Crystal & Space group & Case & Theory & Result \\
\hline
Mn$_3$CrV$_6$O$_{24}$ & R3 & - & ML-r2SCAN+U & distance to the next conduction band of its spin 0.07 eV \\
BaZn$_4$Si$_2$N$_6$ & Fddd & at T = 300 K & ML-r2SCAN & frequency below which heat is carried (90%) 274 cm-1 \\